Learned estimates of DFT results for known or invented materials (not calculations):

ML-r2SCAN+rVV10 gives Ba1 Gd2 Te4 [#62] (at 300 K) an isotopically pure lattice thermal conductivity of 1.52 W/(m K).
ML-DFT-r2SCAN predicts that B1 H4 N1 O8 P2 Zn1 [#2] (at 300 K) has an isotopically pure lattice thermal conductivity of 2.20 W/(m K).
ML-DFT-r2SCAN predicts that C8 Mg1 Si8 [#166] (at 300 K) has an isotopically pure lattice thermal conductivity of 113 W/(m K).
ML-r2SCAN+U predicts that Mn3 O8 Te2 [#12] (at 300 K) has an isotopically pure lattice thermal conductivity of 2.78 W/(m K).
ML-DFT-r2SCAN predicts that La2 Mn2 O3 S2 [#139] (at 300 K) has an isotopically pure lattice thermal conductivity of 2.61 W/(m K).
ML-r2SCAN+rVV10 gives Be1 Cd1 Te2 [#156] (at 300 K) an isotopically pure lattice thermal conductivity of 7.8 W/(m K).
ML-r2SCAN+rVV10 gives Li4Ag2Bi4Sb2S15 [P1] (at 300 K) an isotopically pure lattice thermal conductivity of 0.68 W/(m K).
ML-DFT-r2SCAN gives Th3Be2TeSeS6 [P21/c] a mean lattice thermal conductivity with one isotope of each element at 300 K by the Boltzmann equation in r2SCAN of 1.88 W/(m K).